According to ML-DFT-r2SCAN, YPt4Si (space group Cmmm) has an imaginary part of the dielectric function at 633 nm of 20.2.
According to ML-r2SCAN+rVV10, tetragonal GaZr3Sr4As5 (space group P-4m2) has an imaginary part of the interband dielectric function at 5 eV of 8.16.
According to ML-DFT-r2SCAN, Sc2NbSi (space group Amm2) has a maximum plasma frequency of 3.17 eV.
According to ML-r2SCAN+rVV10, trigonal BiAl3Te2 (space group P3m1) has an E of 40.5 GPa.
According to ML-r2SCAN+U shifted to the HSE06 gap, Tl2FeCl2F2 (space group C2/m) has a refractive index n (λ = 589 nm) of 2.03.
According to ML-r2SCAN shifted to the HSE06 gap, hexagonal Mg3SmP3 (space group P63/mmc) has a birefringence in the long-wavelength limit of 0.061.
At the ML-r2SCAN+rVV10 level, Al3Sc (111) deposited on CdF2 (111) (remark: this method failed a lab check) shows a θc of 105 °.
At the ML-r2SCAN + SOC level, SrUO4 (space group Pbcm) shows a k-linear spin-splitting coefficient of the valence band of 0.0000 eV Å.
According to ML-r2SCAN+U, monoclinic TiFeY2O6 (space group P21/c) (evaluated at temperature T = 300 K) has a κ-weighted median phonon relaxation time of 7.3 ps.
According to ML-DFT-r2SCAN, tetragonal ZnTl2GeSe4 (space group I-4) has a valence-band hole effective mass within the ab plane of 0.48 m0.
According to ML-DFT-r2SCAN, trigonal Al2Au2ScSr (space group P-3m1) has a reflectivity at the dip of 43.4 %.
At the ML-DFT-r2SCAN level, tetragonal RhFeZrY (space group P4mm) shows an E of 123 GPa.